ML estimates for possibly hypothetical materials

[ML-r2SCAN] tetragonal ScMgPd6 [P4/mmm, no. 123]: reflectivity at the dip = 48.4 %
[ML-HSE06+SOC] junction between Ga0.5In0.5P and MgTe0.6875S0.3125 (substrate: Zn0.5Cd0.5Te(001)): estimated energy gap of MgS0.3125Te0.6875 = 2.60 eV
[ML-r2SCAN] monoclinic Sr8Au2Sn [C2/m, no. 12]: density of states at the Fermi level = 0.627 per eV per atom
[ML-r2SCAN] monoclinic TiV7O16 [Pm, no. 6]: magnitude of the spin polarisation of the Fermi-level density of states = 100.0 %
[ML-r2SCAN] trigonal TaW2CoB3 [P-3m1, no. 164]: ⟨ε2^inter⟩ (800–2500 nm) = 44.0
[ML-r2SCAN shifted to the HSE06 gap] CaV2O(P4O13)(P2O7) [P21/c]: long-wavelength index of refraction = 1.83
[ML-r2SCAN] triclinic K2MgSi3O8 [P1, no. 1]: dimensionless Fröhlich hole–phonon coupling constant = 16.8
[ML-r2SCAN+rVV10] monoclinic Rb2YP2S7 [C2, no. 5]: bulk modulus −V(∂P/∂V) = 20 GPa